Surrogate-model predictions

{"formula": "SiGe, ordered as zinc blende (the real alloy is random)", "case": "single Ni interstitial immediately neighbouring Mg at a site normally held by Ge", "xc": "ML-HSE06", "remark": "shallow levels aren't counted", "distance of the -1/-2 level below the conduction band [eV]": 0.28}
{"formula": "4H-SiC", "case": "Sb substituting for C beside Al at a Si site", "xc": "surrogate HSE06", "remark": "shallow levels aren't counted", "energy of the +2/+1 transition below the conduction band bottom [eV]": 2.96}
{"formula": "bixbyite In2O3", "case": "one Ba atom in place of a host In atom paired with a vacant O site at nearest-neighbour distance", "xc": "ML-estimated HSE06", "remark": "shallow levels aren't counted", "E_C − ε(+2/+1) [eV]": 2.34}
{"formula": "rhombohedral LaAlO3", "case": "Mg-on-Al substitution adjacent to the C-on-La substitution", "xc": "estimated HSE06", "remark": "shallow levels aren't counted", "-5/-6 transition level relative to the CBM (downward) [eV]": 0.14}
{"formula": "cuprite Cu2O", "case": "Ge_Cu-Mn_Cu pair", "xc": "ML-HSE06", "remark": "shallow levels aren't counted", "+2/+1 thermodynamic level below the CBM [eV]": 1.19}
{"formula": "rock-salt MgO", "case": "Cr at an interstitial site adjacent to the Te-on-O substitution", "xc": "ML-estimated HSE06", "remark": "shallow levels aren't counted", "charge transition level (+5/+4) below the conduction band minimum [eV]": 6.07}
{"formula": "monoclinic HfO2", "sg": "P21/c", "case": "interstitial O next to interstitial vanadium (V, which isn't a vacancy)", "xc": "ML-HSE06", "remark": "shallow levels aren't counted", "transition level below conduction band (+3/+1) [eV]": 4.17}
{"formula": "bulk 2H-MoS2", "case": "Al at a site normally held by Mo as a nearest neighbour of K at a site normally held by Mo", "xc": "ML-estimated HSE06", "remark": "shallow levels aren't counted", "depth of the -2/-3 level below the CBM [eV]": 0.36}
{"formula": "Hf0.5Zr0.5O2 in hafnia's polar orthorhombic form, with Hf and Zr in alternate (001) planes", "case": "N at a site normally held by O in the first coordination shell of the Ta-on-Zr substitution", "xc": "ML-estimated HSE06", "remark": "shallow levels aren't counted", "-1/-2 thermodynamic level below the CBM [eV]": 0.34}
{"formula": "zinc-blende ZnS", "case": "F interstitial and a single Mn interstitial on neighbouring sites", "xc": "surrogate HSE06", "remark": "shallow levels aren't counted", "+2/+1 level below the conduction band minimum [eV]": 2.84}
{"formula": "wurtzite ZnO", "case": "nearest-neighbor pair of a silicon atom occupying an oxygen site and fluorine in place of one oxygen atom", "xc": "ML-estimated HSE06", "remark": "shallow levels aren't counted", "+3/+1 level below the conduction band minimum [eV]": 2}
{"formula": "quartz-type GeO2", "case": "chlorine interstitial beside an In_Ge substitution", "xc": "ML-HSE06", "remark": "shallow levels aren't counted", "+1/0 thermodynamic level below the CBM [eV]": 4.88}